formula  method  result
Ta₃N₅(110) (pseudobrookite structure)/Tl(0001) interface  ML-r²SCAN+rVV10 with HSE06 band edges  barrier height ΦBn 0.27 eV
diamond(110)/Gd₅Si₃ interface  ML-r²SCAN  interfacial energy 3.64 J m⁻²